Predictions of a model fitted to DFT (not simulated directly).

Calculations on the a-HfO2/Pd3Co interface with ML-r2SCAN (remark: a learned potential made the glass; this method failed a lab check) yield an effective work function of 4.79 eV.
With ML-r2SCAN, we obtain for the a-SiO2/BaSi interface (remark: a learned potential made the glass; this method failed a lab check) an effective work function of 2.82 eV.
With ML-r2SCAN, we obtain for the a-HfSiO4/CoTa interface (remark: a learned potential made the glass; this method failed a lab check) an effective work function of 4.19 eV.
Calculations on the a-ZrO2/Hf3Y interface with ML-r2SCAN (remark: a learned potential made the glass; this method failed a lab check) yield an effective work function of 3.62 eV.
With ML-r2SCAN, we obtain for the a-SiO2/MoSc interface (remark: a learned potential made the glass; this method failed a lab check) an effective work function of 3.34 eV.
Calculations on the a-Al2O3/Lu3Tl interface with ML-r2SCAN (remark: a learned potential made the glass; this method failed a lab check) yield an effective work function of 3.41 eV.
With ML-r2SCAN, we obtain for the a-Al2O3/Ga3Pt interface, with 7 interfacial O atoms per nm² (remark: a learned potential made the glass; this method failed a lab check) an effective work function of 4.86 eV.
With ML-r2SCAN, we obtain for the a-Al2O3/largely disordered LaBa interface, with 2 interfacial O atoms per nm² (remark: a learned potential made the glass; this method failed a lab check) an effective work function of 3.10 eV.
With ML-r2SCAN, we obtain for Os3Ti on amorphous ZrO2 with 4.5 O/nm² between them (remark: a learned potential made the glass; this method failed a lab check) an effective work function of 4.44 eV.
Calculations on ReSc on amorphous SiO2 with ML-r2SCAN (remark: a learned potential made the glass; this method failed a lab check) yield an effective work function of 3.31 eV.
Calculations on the a-Al2O3/crystalline Ta3ZrN4 interface, with 4.5 interfacial O atoms per nm² with ML-r2SCAN (remark: a learned potential made the glass; this method failed a lab check) yield an effective work function of 4.78 eV.
Calculations on the a-ZrO2/BaZr interface with ML-r2SCAN (remark: a learned potential made the glass; this method failed a lab check) yield an effective work function of 3.56 eV.